Formula  Symmetry  Method  Remark  Result
cubic SrTe(100) with a cubic TiIr3(110) overlayer  -  ML-r²SCAN+rVV10 with HSE06 band edges  this method failed a lab check  electron injection barrier 0.75 eV
CaPSbTi  P63mc  ML-r2SCAN  -  shear modulus 39.0 GPa
Mo2C deposited on H-terminated diamond(001)  -  ML-r²SCAN with HSE06 band edges  this method failed a lab check  electron injection barrier 4.80 eV
2L-CrTe2O5(OH)  -  ML-r²SCAN+rVV10  this method failed a lab check  work of separation W_sep 0.556 J/m^2
CuFeO3(100) surface  Pmma  an ML model of the study of adsorption in HSE06+D4 (starting from r²SCAN's structures)  -  adsorption energy of chlorine from HSE06 with the D4 dispersion correction 0.50 eV
2L-NbITe4  -  ML-r²SCAN+rVV10  this method failed a lab check  work of separation W_sep 0.292 J/m^2
CsIn3Te29Y5  C2/c  ML-r²SCAN+rVV10  -  shear modulus 12.0 GPa
trigonal CaI2(0001)/tetragonal Zr3GeO8(001) interface  -  ML-r²SCAN+rVV10 with HSE06 band edges  -  valence band offset of CaI2 with respect to Zr3GeO8 1.74 eV